Compound	Space group	Case	Functional	Remark	Result
amorphous Sn64In36 oxide	-	-	ML-r²SCAN	a learned potential made the glass	static dielectric constant 15.2
orthorhombic ordered Mg0.5Hg0.5Se	Pmn21	native Mg interstitial, in the growth that favours it most	ML-r2SCAN+rVV10 with HSE06 band edges	further charges may be stable	energy of defect formation with the Fermi level at the gap centre 0.86 eV
trigonal SnSe2(0001)/tetragonal Pr2O2Te(101) interface	-	-	ML-r2SCAN+rVV10 with HSE06 band edges	4f levels left out	valence band offset Ev(SnSe2) − Ev(Pr2O2Te) -1.05 eV
Na(110) coating on anatase-type TiO2(101)	-	-	ML-r2SCAN+rVV10	this method failed a lab check	ideal work of separation 1.12 J/m^2
monoclinic CuPd8Cr2	C2/m	-	ML-r²SCAN	-	predicted electronic band gap 0.00 eV
orthorhombic Au2CaSeS4	I222	-	ML-r2SCAN and r2SCAN+rVV10	-	static εr 13.3
MoB/AlSb(001)	-	-	ML-r²SCAN	-	specific interfacial energy 1.58 J/m^2
Tl in W at 650 K	-	-	ML-r²SCAN	-	intergranular segregation free energy -1.88 eV
monoclinic ZnAu4Cu5	C2/m	paired Cu-on-Zn and Zn-on-Cu antisites, charge: 0	ML-r²SCAN	-	site-exchange energy for two neighboring atoms -0.06 eV
Mg10ZrU2N12	P-3	-	ML-r²SCAN	-	heat of formation -1.20 eV atom⁻¹
Bi(0001) on MoO3(100) (molybdite structure)	-	-	ML-r2SCAN+rVV10	this method failed a lab check	ideal work of separation 0.42 J/m^2
HfMo2 on CdZnTe2(110)	-	-	ML-r²SCAN	-	specific interfacial energy 0.88 J/m^2
tetragonal Bi4La3SrO12	P4/mmm	neutral O-site vacancy, O-rich	ML-r²SCAN	-	defect formation energy 1.48 eV
TaN(110)/monolayer arsenene	-	-	ML-r2SCAN+rVV10 with HSE06 band edges	this method failed a lab check	n-type SBH 0.92 eV
melt-quenched amorphous Pb0.52Al0.23Bi0.19Ti0.06Ox	-	-	ML-r2SCAN with HSE06's shift	a learned potential made the glass; this method failed a lab check	predicted band gap energy by the Tauc method 3.04 eV
R-3m As(0001) on I-42d CuGaSe2(101)	-	-	ML-r2SCAN+rVV10	this method failed a lab check	ideal work of separation 0.29 J/m^2
a-Co0.58Y0.15Zr0.15Si0.12	-	-	ML-r²SCAN	a learned potential made the glass	mass density 6.92 g/cm^3
monoclinic Cu7SrO8	Cm	O-site vacancy	an ML model of the study of a defect (r2SCAN, against HSE06's band edges)	further charges may be stable	defect formation energy (DFE) with EF at the center of the band gap, under defect-favoring growth conditions 1.11 eV
rhombohedral Ir5Mn4	R-3m	-	ML-r²SCAN	-	heat of formation -0.31 eV atom⁻¹
orthorhombic Re2LaSiC	Cmcm	-	ML-r²SCAN	-	bulk modulus 191 GPa
tetragonal BiCo2FeO6	P4mm	-	ML-HSE	-	high-frequency relative permittivity 5.92
TiNi/Si(111)	-	-	ML-r2SCAN with HSE06 band edges	this method failed a lab check	n-type SBH 0.34 eV
TiAl(101) coating on TiO2-terminated SrTiO3(001)	-	-	ML-r2SCAN+rVV10	this method failed a lab check	ideal work of separation 2.07 J/m^2
tetragonal BiOBr(001)/trigonal Sm2O2S(0001) interface	-	-	ML-r2SCAN+rVV10 with HSE06 band edges	4f levels left out	valence band offset Ev(BiOBr) − Ev(Sm2O2S) -2.14 eV